Calculated results with some random noise added

crystal  space group  case  method  remark  result
baddeleyite (ZrO2)  -  Ti on the Zr sublattice as a nearest neighbour of an interstitial O atom  approximate HSE06  -  ε(+2/+1) referenced to the valence band edge 1.49 eV
monoclinic HfO2  -  In on the Hf site paired with a Sn atom occupying a Hf site  approximate HSE06  -  transition level above valence band (-1/-3) 4.77 eV
zinc-blende GaAs  -  missing Ga atom beside substitutional Zn on the Ga sublattice  approximate HSE06  the host may rearrange around Zn_Ga–v_Ga(-1); Zn_Ga–v_Ga can rearrange into a lower defect  thermodynamic charge transition level (-1/-2) from the valence band 0.48 eV
cubic GaSb  -  nearest-neighbor pair of a Sb vacancy and a Si_Sb substitution  approximate HSE06  Si_Sb–v_Sb(-2) can rearrange into a lower defect; the host may rearrange around Si_Sb–v_Sb(-2); Si_Sb–v_Sb can rearrange into a lower defect  transition level for 0/-2 relative to the VBM 0.72 eV
wurtzite AlN  P63mc  Ga on the Al site paired with a Zr atom occupying an Al site  approximate HSE06  -  thermodynamic +1/0 level above the valence band 4.81 eV
4H-SiC  P63mc  P at a site normally held by C with N at a site normally held by C as its nearest neighbour  approximate HSE06  -  energy of the +1/0 transition above the valence band top 2.15 eV
orthorhombic Si2N2O  -  extra H atom between lattice sites and B on the Si sublattice on neighbouring sites  approximate HSE06  -  location of ε(+1/0) above the valence band edge 0.18 eV
Hf0.5Zr0.5O2 in hafnia's polar orthorhombic form, with Hf and Zr in alternate (001) planes  -  nearest-neighbor pair of scandium replacing a hafnium atom and scandium on the hafnium site  approximate HSE06  the host may rearrange around Sc_Hf–Sc_Hf(+1)  transition level above valence band (+1/0) 0.21 eV
α-Al2O3  -  C_O-Zr_Al pair  approximate HSE06  -  0/-1 charge-state transition energy above the VBM 5.1 eV
cuprite Cu2O  -  Mg replacing a Cu atom  approximate HSE06  -  transition level above valence band (+1/0) 1.7 eV
2H-WS2  P63/mmc  O_S-V_W pair  approximate HSE06  -  (0/-1) level measured from the valence band maximum 0.36 eV
alpha-quartz SiO2  P3221  nearest-neighbor pair of a F atom at an interstitial site and a Mg atom occupying a Si site  approximate HSE06  Mg_Si–F_i(-3) may not be converged; Mg_Si–F_i can rearrange into a lower defect  -2/-3 ionization level above the VBM 4.35 eV
cubic Sc2O3  -  1NN complex of Zr at a site normally held by Sc with a vacancy on the O sublattice  approximate HSE06  -  +2/+1 ionization level above the VBM 3.87 eV
β-Si3N4  -  Al_Si-V_N pair  approximate HSE06  at or just beyond a band edge in HSE06  position of the -2/-3 level above the VBM 5.13 eV
c-In2O3  -  nearest-neighbor pair of a V_O vacancy and a Sn_In substitution  approximate HSE06  -  position of the +3/+1 level above the VBM 2.32 eV
hexagonal La2O3  P-3m1  Zr on La's site next to a vacancy of O  approximate HSE06  -  +3/+2 ionization level above the VBM 3.88 eV
rock-salt MgO  -  first-neighbour pair formed by Li at a site normally held by Mg and substitutional Li on the Mg site  approximate HSE06  -  transition level above valence band (-1/-2) 0.98 eV
zinc-blende SiGe  F-43m  nearest-neighbour configuration of a single Si vacancy and substitutional Sb on the Si site, an ordered alloy  approximate HSE06  Sb_Si–v_Si(0) can rearrange into a lower defect; Sb_Si–v_Si(-1) can rearrange into a lower defect; Sb_Si–v_Si can rearrange into a lower defect  energy of the 0/-1 transition above the valence band top 0.38 eV
fluorite CaF2  -  La atom occupying a Ca site next to interstitial F  approximate HSE06  the host may rearrange around La_Ca–F_i(-1); the host may rearrange around La_Ca–F_i(-2)  E(-1/-2) − E_VBM 9.2 eV
rhombohedral LaAlO3  -  substitutional Mg on the Al sublattice next to a Sr_La substitution  approximate HSE06  -  ε(0/-2) − E_V 0.4 eV
2H-WSe2  P63/mmc  P on the Se sublattice adjacent to N at a site normally held by Se  approximate HSE06  N_Se–P_Se(-2) has its parts in two layers  -1/-2 thermodynamic level (from VBM) 0.77 eV
BN  F-43m  nearest-neighbor pair of a C_B substitution and a C atom occupying a B site  approximate HSE06  -  transition level for +1/0 relative to the VBM 3.61 eV
C-type Y2O3  -  fluorine replacing an oxygen atom  approximate HSE06  -  +1/-1 level, VBM-referenced 5.07 eV
zinc-blende ZnSe  F-43m  single Al atom replacing Zn paired with Cl at a site normally held by Se at nearest-neighbour distance  approximate HSE06  the host may rearrange around Al_Zn–Cl_Se(0)  thermodynamic +2/0 level above the valence band 2.21 eV
wurtzite GaN  -  1NN complex of a single Al atom replacing Ga with N at an interstitial site  approximate HSE06  -  transition level above valence band (0/-1) 2.83 eV
cubic diamond (C)  -  substitutional Mg on the C sublattice next to a H atom at an interstitial site  approximate HSE06  -  thermodynamic charge transition level (0/-1) from the valence band 2.25 eV
zinc-blende ZnS  -  V_S-V_Zn complex  approximate HSE06  -  thermodynamic 0/-2 level above the valence band 2.16 eV
zinc-blende InP  F-43m  missing In atom  approximate HSE06  v_In(0) can rearrange into a lower defect; the host may rearrange around v_In(0); v_In can rearrange into a lower defect  energy of the 0/-1 transition above the valence band top 1.07 eV
wurtzite BeO  -  vacancy of O next to a vacancy of O  approximate HSE06  -  transition level for 0/-1 relative to the VBM 7.44 eV
β-Ga2O3  -  Sn at a site normally held by Ga with S at a site normally held by O as its nearest neighbour  approximate HSE06  S_O–Sn_Ga(+5) may not be converged  position of the +5/+3 level above the VBM 0.51 eV
zircon-type ZrSiO4  -  Zr vacancy  approximate HSE06  v_Zr(-4) may not be converged  transition level above valence band (-2/-4) 1.88 eV